compound & space group & method & volume-specific absorption cross-section σ_abs/V of a small sphere in H₂O (400–700 nm) [μm²/μm³] \\
\hline
Hf₂V₇Si₂C₂ & #55 & ML-r2SCAN & 12.3 \\
La₄IrSi & #11 & ML-r2SCAN & 16.6 \\
Zr₈CN₇ & #225 & ML-r2SCAN & 55.1 \\
NaLi₂ZnBr₈ & #10 & ML-r²SCAN+rVV10 & 11.2 \\
NiIr5Sn6 & P2/m & ML-r2SCAN & 18.8 \\
Sr4Au5Be2 & P2/m & ML-r2SCAN & 32.0 \\
HfZrB₂Pd₄Pt₂ & #115 & ML-r2SCAN & 10.8 \\
Au2Zn4Ge & P42/mnm & ML-r2SCAN & 9.6 \\
BaHo₃ZnIn₃Au₂₃ & #157 & ML-r2SCAN & 22.9 \\
Ba2Pd3PtIn4 & P-4m2 & ML-r2SCAN & 32.2 \\
Mg₈Sn₄IrPt₃ & #194 & ML-r2SCAN & 16.4 \\
Ta₅Ga₄ & #193 & ML-r2SCAN & 13.0 \\